Surrogate-model predictions for possibly hypothetical materials

Task: estimate the ML-HSE06+D3 result for DyPCa (Pnma) (remark: 4f levels left out).
Answer: predicted band gap 0.00 eV

Q: What does ML-r2SCAN give for the interchange of one Pd atom and one V atom in Pd5V (P4/mmm) (charge: 0)?
A: The formation energy of a close antisite pair is 0.36 eV.